Surrogate-model predictions

[ML-estimated r2SCAN+rVV10] Pm-3m LiTl(110) on I-42d CuBS2(103) (remark: this method failed a lab check: work of separation): ideal work of separation = 0.96 J m-2
[ML-estimated r2SCAN+rVV10] trigonal SrMg2Sb2(0001) grown on SnSe(100) [Pnma]: ideal work of separation = 0.59 J m-2
[ML-estimated r2SCAN+rVV10] rhombohedral La4Ti3O12(10-14) grown on orthorhombic CaTiO3(010): ideal work of separation = 1.53 J m-2
[ML-estimated r2SCAN+rVV10] P63/mmc PtSb(10-10) on P-3m1 MgAl2C2(10-11) (remark: this method failed a lab check: work of separation): ideal work of separation = 0.9 J m-2
[ML-estimated r2SCAN+rVV10] cubic Pd16S7(110) grown on orthorhombic TiB(001): ideal work of separation = 3.86 J m-2
[ML-estimated r2SCAN+rVV10] tetragonal InGaAs2(100) [zincblende (110)] grown on rhombohedral RbTmO2(10-14): ideal work of separation = 0.59 J m-2
[ML-estimated r2SCAN+rVV10] P-3m1 Ag2F(01-11) on Fddd RuAl2(101) (remark: this method failed a lab check: work of separation): ideal work of separation = 2.32 J m-2
[ML-estimated r2SCAN+rVV10] AgMg(110)–rutile-structured SiO2(100) interface (remark: this method failed a lab check: a work of adhesion's change between two substrates): ideal work of separation = 0.51 J m-2
[ML-estimated r2SCAN+rVV10] trigonal Ba5Ta4O15(0001) grown on cubic GaN(111)B: ideal work of separation = 1.43 J m-2
[ML-estimated r2SCAN+rVV10] P6/mmm LaCu2(10-11) on Pm-3m KMgF3(100) (remark: this method failed a lab check: work of separation): ideal work of separation = 0.85 J m-2
[ML-estimated r2SCAN+rVV10] Im-3m Cs(110) on Fm-3m LiBr(110) (remark: this method failed a lab check: work of separation): ideal work of separation = 0.31 J m-2
[ML-estimated r2SCAN+rVV10] cubic Rb3AuO(110) grown on cubic AgSbF6(110): ideal work of separation = 1.08 J m-2
[ML-estimated r2SCAN+rVV10] cubic MgAu(111) grown on orthorhombic Ru5Si3(110): ideal work of separation = 2.86 J m-2
[ML-estimated r2SCAN+rVV10] Fm-3m Ir(100) on Im-3m Ta(110): ideal work of separation = 6.79 J m-2
[ML-estimated r2SCAN+rVV10] cubic PtIn2(111) grown on cubic VRh3(111): ideal work of separation = 2.86 J m-2
[ML-estimated r2SCAN+rVV10] P41212 Ti5Si4(001) on Pm-3m FeRh(100): ideal work of separation = 4.33 J m-2
[ML-estimated r2SCAN+rVV10] orthorhombic Ir2Si(001) grown on cubic ScSe(100): ideal work of separation = 2.75 J m-2
[ML-estimated r2SCAN+rVV10] Pm-3m ScRh3(110) on R-3c Ga2O3(01-12) (remark: this method failed a lab check: work of separation): ideal work of separation = 2.42 J m-2
[ML-estimated r2SCAN+rVV10] tetragonal CoF2(100) grown on cubic KBr(110): ideal work of separation = 0.66 J m-2
[ML-estimated r2SCAN+rVV10] tetragonal FePt(001) grown on hexagonal Tc(10-10): ideal work of separation = 5.4 J m-2
[ML-estimated r2SCAN+rVV10] cubic Ag(110) grown on tetragonal CuAlTe2(110) (remark: this method failed a lab check: work of separation): ideal work of separation = 0.95 J m-2
[ML-estimated r2SCAN+rVV10] cubic InP(100) grown on cubic TlCl(100): ideal work of separation = 0.41 J m-2
[ML-estimated r2SCAN+rVV10] orthorhombic ZrPtGe(001) grown on cubic Si(111) (remark: this method failed a lab check: work of separation): ideal work of separation = 3.27 J m-2
[ML-estimated r2SCAN+rVV10] cubic HoRh(111) grown on tetragonal MoO2(101): ideal work of separation = 2.97 J m-2
[ML-estimated r2SCAN+rVV10] tetragonal Fe2B(211) grown on rhombohedral ZnSnF6(11-20) (remark: this method failed a lab check: work of separation): ideal work of separation = 0.98 J m-2
[ML-estimated r2SCAN+rVV10] hexagonal NbSi2(10-10) grown on orthorhombic BaCl2(100) (remark: this method failed a lab check: work of separation): ideal work of separation = 0.76 J m-2
[ML-estimated r2SCAN+rVV10] P63/mmc Sm(0001) on P63/mmc V2AlC(0001): ideal work of separation = 3.48 J m-2
[ML-estimated r2SCAN+rVV10] R-3m B13C2(0001) on Pm-3m TmAu(111): ideal work of separation = 3.22 J m-2
[ML-estimated r2SCAN+rVV10] Fd-3m C(111) on R-3m NiCl2(0001): ideal work of separation = 0.46 J m-2
[ML-estimated r2SCAN+rVV10] monoclinic TiO(20-1) grown on hexagonal Nb3S4(10-10): ideal work of separation = 1.5 J m-2
[ML-estimated r2SCAN+rVV10] tetragonal TiAlN2(001) [rock salt (100)] grown on cubic TbMg(100): ideal work of separation = 2.3 J m-2
[ML-estimated r2SCAN+rVV10] P4/mmm CuAu(001) on P4/mbm V3B2(201): ideal work of separation = 4.09 J m-2